Estimates, from a fitted model

Columns: ML-estimated formation enthalpy [eV/atom]; ML-estimated characteristic Debye temperature [kelvin]; ML-estimated tensile modulus [GPa]
CoAgS₂, -0.39 272 80
TbBrO, -3.3 239 70
Cs₂RbAg₇Se₄S, -0.55 147 31.7
Na₅Se₃, -1.2 262 37.8
Be₃As₂, -0.28 495 130
AlPLi4O6, -2.8 680 118
Nd₂SnNiO₆, -2.8 439 187
FeGa₃Cl₂O₅, -1.9 378 96
Ca₄BiS₂, -1.7 284 70
Ba₀.₁Eu₀.₉Br₃, -2.0 148 28.2
FFeTe, -1.2 248 63
Na₃Fe₄F₁₂, -2.7 409 70
Al₃CuSe₅, -1.0 277 67
CeNi₃Al₉, -0.51 500 180
GePBr5, -0.55 129 14.9
H₂ILiO₃, -1.0 261 36.8
HfAl₀.₃₂Zn₂.₆₈, -0.32 313 152
Mo3Se8, -0.53 213 59
Y₅In₃, -0.54 221 74
Mg₂₄Nb₅, 0.03 352 76
Fe₀.₇₅Ho₀.₂₅Se₁.₀₄₃, -0.8 222 64
LiAg₂, -0.13 218 53
Li₃H₇Ru, -0.35 499 61
HfAl₀.₆₇Zn₂.₃₃ (Pm3̄m), -0.36 332 162
SmMoS₄Cl, -1.3 233 45.8
K3NbF8, -3.3 284 37.0
Bi2W3O12, -1.9 294 104
Na₂H₂SO₅, -1.7 386 39.5
Nb₃.₆₉Ge₀.₃₁, -0.11 294 144
Ce₄O₃N₂ (Pnnm), -2.9 338 147
LaTm7O12, -3.9 395 182
Er₄Si₅, -0.79 373 162